ML-r²SCAN+rVV10 predicts that Fm-3m ZrN(100) on P-3m1 CaMg2N2(0001) (remark: this method failed a lab check) has an interface separation energy of 1.17 J/m2.
ML-r2SCAN predicts that Ag3Sn in contact with Si(111), with segregated S has a specific interface energy γ_i of 0.44 J/m2.
ML-r²SCAN+rVV10 gives amorphous Ga/Hf-doped In2O3 (14 cation % Ga and 6 cation % Hf) (remark: a learned potential made the glass) a formation energy per atom (E_form) of -1.95 eV per atom.
ML-r2SCAN predicts that F4ORb2Ru in No. 55 has a conduction-band effective mass of 18.3 m0.
ML-r²SCAN+rVV10 gives monolayer WSi2N4 on TaN(100) an ideal work of separation (unrelaxed) of 0.76 J/m2.
ML-r2SCAN predicts that InLi2PO4 in P213 has a modulus of elasticity in shear of 21.6 GPa.
ML-r²SCAN+rVV10 gives the AgSe2Te(102) surface in No. 123 a work function Φ of 4.92 eV.
ML-r²SCAN with HSE06's shift predicts that amorphous Zr19.4Al12.1Hf8.9O29.8N29.8 (remark: a learned potential made the glass; this method failed a lab check) has a predicted optical band gap (Tauc) of 3.27 eV.
ML-r2SCAN gives Ag2GaLuS4 in P-6 (remark: without LO-TO splitting) a highest optical phonon frequency at Γ of 371 1/cm.
ML-r2SCAN predicts that amorphous Hf-Al-Zr-O (cation ratio Hf:Al:Zr = 37:35:28) (remark: a learned potential made the glass) has an ε(0) of 17.0.
ML-r2SCAN gives ZrB2 in contact with c-BN(001) a specific interface energy γ_i of 4.08 J/m2.
ML-r2SCAN gives the La2Pt(112) surface in No. 140 a work function Φ of 2.70 eV.
ML-r2SCAN gives a dilute In impurity in Cr in No. 229 a solution energy relative to the elemental solute of 1.23 eV.
ML-r²SCAN+rVV10 gives In2Na3O6Rh in No. 12 a compression modulus of 114 GPa.
ML-r2SCAN predicts that RhSi in contact with InGaAs2(110) has a specific interface energy γ_i of 1.15 J/m2.
ML-r2SCAN gives a dilute Au impurity in Hf in No. 194 a solution energy relative to the elemental solute of -0.46 eV.